Estimated by a model fitted to DFT

crystal	theory	remark	work of separation [J/m²]
film of ScPt(111) on ZnF2(100)	ML-r²SCAN+rVV10	this method failed a lab check: work of separation	1.81
P-3m1 Co2AlSi2(0001) on P63/mmc Er(10-10)	ML-r²SCAN+rVV10	-	3.61